Calculated results with some random noise added

S incorporated on the O sublattice adjacent to the F interstitial in m-HfO2 was studied in approximate HSE (remark: S_O–F_i can rearrange into a lower defect; F_i can rearrange into a lower defect), where its E_bind (Fermi level in the middle of the gap, > 0 is attractive) equals 0.62 eV.